A fitted model's guesses for real and hypothetical materials (not calculations)

Q: What does ML-r2SCAN give for Gd<sub>2</sub>Zn<sub>4</sub>Ge<sub>3</sub>Ga [P-4m2]?
A: The formation energy is -0.44 eV/atom.